Surrogate-model predictions

surrogate HSE predicts that C on the Hf site complexed with Se on the O site in HfO2 (space group Pca21) (remark: shallow levels aren't counted) has a trap level Et − Ev (-5/-6) of 5.94 eV.